orthorhombic ScGaS$_{3}$ [No. 20], temperature: 300 | ML-r2SCAN+rVV10 | lattice contribution to the thermal conductivity at 300 K (directional average, single isotope per element, r2SCAN + BTE): 6.5 W m⁻¹ K⁻¹
tetragonal Sr$_{3}$Zr$_{2}$O$_{7}$ [No. 139], temperature: 300 K | ML-r2SCAN meta-GGA | monoisotopic lattice thermal conductivity: 2.30 W m⁻¹ K⁻¹
tetragonal Os$_{3}$Ga$_{2}$Ge$_{2}$B [No. 118], temperature: 300 | ML-r2SCAN meta-GGA | lattice contribution to the thermal conductivity at 300 K (directional average, single isotope per element, r2SCAN + BTE): 2.12 W m⁻¹ K⁻¹
CsGdCr2O8 [P-3m1] | ML-r2SCAN meta-GGA | lattice contribution to the thermal conductivity at 300 K (directional average, single isotope per element, r2SCAN + BTE): 1.02 W m⁻¹ K⁻¹
trigonal LiThAgAs$_{2}$ [No. 156] | ML-r2SCAN meta-GGA | lattice contribution to the thermal conductivity at 300 K (directional average, single isotope per element, r2SCAN + BTE): 2.71 W m⁻¹ K⁻¹
orthorhombic Tl$_{2}$P$_{2}$S$_{6}$ [No. 71], temperature: 300 K | ML-r2SCAN meta-GGA | monoisotopic lattice thermal conductivity: 0.47 W m⁻¹ K⁻¹
rhombohedral ordered ZnTe$_{0.8}$Se$_{0.2}$ [No. 160], temperature: 300 | ML-r2SCAN+rVV10 | lattice contribution to the thermal conductivity at 300 K (directional average, single isotope per element, r2SCAN + BTE): 11.2 W m⁻¹ K⁻¹
ScAlSiO5 [Pnma], at 300 K | ML-r2SCAN meta-GGA | monoisotopic lattice thermal conductivity: 10.6 W m⁻¹ K⁻¹
rhombohedral Tl$_{2}$GeCl$_{2}$ [No. 166], temperature: 300 K | ML-r2SCAN+rVV10 | monoisotopic lattice thermal conductivity: 0.81 W m⁻¹ K⁻¹
AgMn(SO4)2 [P-3], at 300 K | ML-r2SCAN+U | monoisotopic lattice thermal conductivity: 1.14 W m⁻¹ K⁻¹
orthorhombic KBaPrTeS$_{2}$ [No. 63], temperature: 300 K | ML-r2SCAN+rVV10 | monoisotopic lattice thermal conductivity: 1.93 W m⁻¹ K⁻¹
monoclinic SrMg$_{2}$Al$_{2}$N$_{4}$ [No. 8], temperature: 300 K | ML-r2SCAN meta-GGA | monoisotopic lattice thermal conductivity: 13.0 W m⁻¹ K⁻¹
tetragonal Na$_{2}$HgGeSe$_{4}$ [No. 121], temperature: 300 | ML-r2SCAN meta-GGA | lattice contribution to the thermal conductivity at 300 K (directional average, single isotope per element, r2SCAN + BTE): 0.49 W m⁻¹ K⁻¹
NiGa2TeO6 [C2/c], at 300 K | ML-r2SCAN+U | monoisotopic lattice thermal conductivity: 7.9 W m⁻¹ K⁻¹
monoclinic In$_{2}$TaO$_{5}$ [No. 9], temperature: 300 K | ML-r2SCAN meta-GGA | monoisotopic lattice thermal conductivity: 2.50 W m⁻¹ K⁻¹
FeSb3O6 [P21/c], at 300 K | ML-r2SCAN+U | monoisotopic lattice thermal conductivity: 1.83 W m⁻¹ K⁻¹
Li3US4 [I4/mmm] | ML-r2SCAN+rVV10 | lattice contribution to the thermal conductivity at 300 K (directional average, single isotope per element, r2SCAN + BTE): 3.4 W m⁻¹ K⁻¹
cubic AgInAl$_{4}$Se$_{8}$ [No. 216], temperature: 300 K | ML-r2SCAN meta-GGA | monoisotopic lattice thermal conductivity: 2.28 W m⁻¹ K⁻¹
cubic TiSb$_{12}$O$_{20}$ [No. 197] | ML-r2SCAN meta-GGA | lattice contribution to the thermal conductivity at 300 K (directional average, single isotope per element, r2SCAN + BTE): 1.06 W m⁻¹ K⁻¹
Cs2AsPS2O4 [P-1], at 300 K | ML-r2SCAN+rVV10 | monoisotopic lattice thermal conductivity: 0.47 W m⁻¹ K⁻¹
orthorhombic BaAgLaSe$_{3}$ [No. 63], temperature: 300 K | ML-r2SCAN+rVV10 | monoisotopic lattice thermal conductivity: 1.43 W m⁻¹ K⁻¹
tetragonal BeSi$_{3}$P$_{2}$ [No. 119], temperature: 300 | ML-r2SCAN meta-GGA | lattice contribution to the thermal conductivity at 300 K (directional average, single isotope per element, r2SCAN + BTE): 109 W m⁻¹ K⁻¹
monoclinic Li$_{2}$In$_{2}$AlGe$_{2}$As [No. 7] | ML-r2SCAN+rVV10 | lattice contribution to the thermal conductivity at 300 K (directional average, single isotope per element, r2SCAN + BTE): 4.1 W m⁻¹ K⁻¹
tetragonal Na$_{2}$HgSnSe$_{4}$ [No. 82] | ML-r2SCAN+rVV10 | lattice contribution to the thermal conductivity at 300 K (directional average, single isotope per element, r2SCAN + BTE): 0.43 W m⁻¹ K⁻¹